Values estimated by a neural network for real and hypothetical materials (not simulated directly)

The point defect Va_Nb in Bi3MnNb12O36 (P1, #1) was studied in ML-r2SCAN with HSE06 band edges (remark: further charges may be stable), where its E(0/1+) - E_VBM equals 0.61 eV.
Within ML-HSE06 + spin-orbit coupling, the interface of InAs with Mg0.3125Zn0.6875Te on InAs(001) (remark: this method failed a lab check) is found to have an Ec(Zn0.6875Mg0.3125Te) - Ec(InAs) of 1.60 eV.
Within ML-HSE06 + spin-orbit coupling, the interface of Ga0.875In0.125Sb with In0.625Al0.3125Ga0.0625As0.8125Sb0.1875 on GaSb(110) (remark: this method failed a lab check) is found to have an Ev(In0.125Ga0.875Sb) - Ev(In0.625Al0.3125Ga0.0625As0.8125Sb0.1875) of 0.59 eV.
Within ML-r2SCAN+rVV10 with HSE06 band edges, the point defect Mg_Y in BaYAgSe3 (Cmcm, #63) (in the growth that favours it most) (remark: further charges may be stable) is found to have a formation energy for EF in the middle of the band gap of 0.07 eV.
Within ML-r2SCAN, the (100) surface of MnScSi2 (P21) is found to have a work function Φ of 3.87 eV.
The point defect W_C in CW2Cl8 (P2_13, #198) was studied in ML-r2SCAN with HSE06 band edges (remark: further charges may be stable), where its E(1−/0) - E_VBM equals 2.72 eV.
Within ML-r2SCAN+rVV10 with HSE06 band edges, Pnma Co2Si(001) on P-4m2 HgCdTe2(100) [zincblende (110)] (remark: this method failed a lab check) is found to have a φBn of -0.43 eV.
Y6Tm8Bi2C3S18 (P1, #1) was studied in ML-r2SCAN, where its average linear thermal expansivity at T = 300 K equals 8.8 ppm/K.